Estimates, from a fitted model

For each compound: ML-estimated bulk modulus [GPa]; ML-estimated volume per atom [Å³]
SnPt3Ho is 160 18.49
W2Mg is 180 17.12
PS2 is 13 24.1
La1.1Ho1.9NbO7 is 130 13.78
Si0.5As0.5PtSe is 150 18.58
LaGa is 54 27.9
P-3m1 CdH2S2 is 19 17.82
P6_3/mmc TiMn1.9Fe0.1 is 140 13.29